Surrogate-model predictions

estimated r2SCAN+rVV10 gives DyH2 (110) [Fm-3m] with a TbHg (111) [Pm-3m] overlayer a work of separation W_sep of 1.59 J m-2.
estimated r2SCAN+rVV10 gives P-421c Pd4S(100) on P42/mnm MnF2(110) (remark: this method failed a lab check: work of separation) a work of separation W_sep of 0.78 J m-2.